Surrogate-model predictions

Formula; Method; Work of separation [J/m²]
P63/mcm Zr5Al3C(10-10) on Fm-3m VN(100); ML-estimated r2SCAN+rVV10; 2.91